Surrogate-model predictions

At the ML-estimated HSE level, the B–Lu complex (B_Hf–Lu_Hf) in ferroelectric orthorhombic hafnium oxide shows a binding energy (positive if they attract) (B_Hf(+2) + Lu_Hf(0) → B_Hf–Lu_Hf(+2)) of 1.12 eV.

According to ML-estimated HSE, As on Si's site next to K on Si's site in alpha-quartz SiO2 (P3221) has a binding energy (positive if they attract) (As_Si(+1) + K_Si(0) → As_Si–K_Si(+1)) of 1.31 eV.

At the ML-HSE level, the Ga–In complex (Ga_Al–In_Al) in θ-alumina (C2/m) shows a binding energy (positive if they attract) (Fermi level at mid-gap) of 0.01 eV.

At the ML-estimated HSE level, Sb on Ga's site next to interstitial N in wurtzite GaN (P63mc) shows a binding energy (positive if they attract) (between neutral defects) of 2.08 eV.

According to ML-predicted HSE, the C–Si complex (C_i–Si_i) in silicon-I has a binding energy (positive if they attract) (Fermi level at the valence band's top) of 2.2 eV.

At the ML-HSE level, Be on Si's site next to Sn on Si's site in 4H-SiC (P63mc) shows a binding energy (positive if they attract) (between neutral defects) of 0.22 eV.